Estimates, from a fitted model

Table. ML-estimated bulk modulus [gigapascals].
Co11Pb3C8: 190
Ce₀.₈₅Sm₀.₁₅S₁.₉₂₅: 77
PTe: 26
Cs0.83Fe1.6856Mg0.0344Se2: 22
Ga₂₂Co: 70
SrBO3: 71
BaCeS₃: 55
FeSi(OH)₆: 68